Machine-learning estimates, not calculations

P63/mcm Ti5Si3(10-10)/P21/m HfS3(001) interface by ML-r²SCAN+rVV10 (remark: this method failed a lab check: work of separation) → work of separation 3.47 J/m²
P63/mmc Tm(10-11) on Fd-3m PrMg2(111) by ML-r²SCAN+rVV10 → work of separation 2.02 J/m²
Fm-3m Rh(100) on Pmmn RuB2(110) by ML-r²SCAN+rVV10 → work of separation 4.97 J/m²
Pm-3m TmIn3(111)/P63/mmc MoS2(0001) interface by ML-r²SCAN+rVV10 (remark: this method failed a lab check: work of separation) → work of separation 0.69 J/m²
Pm-3m ZrRh3(110) on Fm-3m Co2FeAl(110) by ML-r²SCAN+rVV10 → work of separation 4.53 J/m²
P4mm PbTiO3(100) on P-4m2 AlInP2(001) [zincblende (100)] by ML-r²SCAN+rVV10 → work of separation 1.19 J/m²
Pbcn W2C(111)/R-3m LiPb(10-11) interface by ML-r²SCAN+rVV10 → work of separation 2.41 J/m²
Pm-3m MgAg(110)/Fm-3m Pt(110) interface by ML-r²SCAN+rVV10 → work of separation 3.74 J/m²
P4/mbm Ta3B2(110)/I4/mcm Ta2Ni(110) interface by ML-r²SCAN+rVV10 → work of separation 5.53 J/m²
I4/mcm Mo5Si3(101)/C2/m SrBi2O4(100) interface by ML-r²SCAN+rVV10 (remark: this method failed a lab check: work of separation) → work of separation 1.11 J/m²
Pm-3m CoGa(110)/Fm-3m NaBr(100) interface by ML-r²SCAN+rVV10 (remark: this method failed a lab check: work of separation) → work of separation 0.34 J/m²
P6222 NbGe2(10-10)/F-43m BeSe(100) interface by ML-r²SCAN+rVV10 (remark: this method failed a lab check: work of separation) → work of separation 1.49 J/m²
I4/mmm Sr2ZnN2(110) on Fd-3m Ge(111) by ML-r²SCAN+rVV10 → work of separation 1.55 J/m²
Pm-3m BaSnO3(100)/C2/m Gd3BiO3(100) interface by ML-r²SCAN+rVV10 → work of separation 1.73 J/m²
P6/mmm ThIr5(0001)/F-43m CdTe(110) interface by ML-r²SCAN+rVV10 (remark: this method failed a lab check: work of separation) → work of separation 2.08 J/m²
Pm-3m NbIr3(111)/Fm-3m Al(110) interface by ML-r²SCAN+rVV10 → work of separation 4.05 J/m²
P63cm YInO3(10-10)/Pnnm RuAs2(101) interface by ML-r²SCAN+rVV10 → work of separation 1.49 J/m²
P-43m Cu3NbSe4(110)/F-43m CuBr(110) interface by ML-r²SCAN+rVV10 → work of separation 0.51 J/m²
Fd-3m LaRu2(111)/Fm-3m LaMg3(111) interface by ML-r²SCAN+rVV10 → work of separation 3 J/m²
R-3c GaF3(0001)/R-3m KLaTe2(0001) interface by ML-r²SCAN+rVV10 → work of separation 0.71 J/m²
CuZn(110) on Ta2C(0001) (anti-CdI2 structure) by ML-r²SCAN+rVV10 (remark: this method has passed no lab check, and failed one on pairs that react) → work of separation 4.08 J/m²
Pm-3m SrMg(110)/Fm-3m ScB12(110) interface by ML-r²SCAN+rVV10 → work of separation 2.72 J/m²
Fm-3m Ni(100) on P21 HfZrO4(001) [ferroelectric hafnia (100)] by ML-r²SCAN+rVV10 (remark: this method failed a lab check: work of separation) → work of separation 2.12 J/m²
Pm-3m YbIn(110) on P-6m2 MoC(10-11) by ML-r²SCAN+rVV10 → work of separation 2.6 J/m²
Pnma Ni2Si(001)/Cmcm BaPd(010) interface by ML-r²SCAN+rVV10 → work of separation 1.62 J/m²
I-42d AgGaTe2(110)/F-43m GaSb(110) interface by ML-r²SCAN+rVV10 → work of separation 1.04 J/m²
Fm-3m Li2Te(111)/F-43m InP(111)A interface by ML-r²SCAN+rVV10 → work of separation 0.66 J/m²
I4/mcm Pt3Ge(101)/P42/mnm MoO2(101) interface by ML-r²SCAN+rVV10 → work of separation 2.11 J/m²
Im-3m Li(110)/C2/m NbAs2(20-1) interface by ML-r²SCAN+rVV10 → work of separation 2.27 J/m²
P-3m1 CaMg2N2(10-11)/Pmc21 AlGaN2(010) [wurtzite (10-10)] interface by ML-r²SCAN+rVV10 → work of separation 1.17 J/m²
Pm-3m LaMg(100)/Pnma GdScO3(100) interface by ML-r²SCAN+rVV10 (remark: this method failed a lab check: work of separation) → work of separation 1.53 J/m²
Fm-3m TaN(100) on P42/mnm IrO2(100) by ML-r²SCAN+rVV10 → work of separation 4.59 J/m²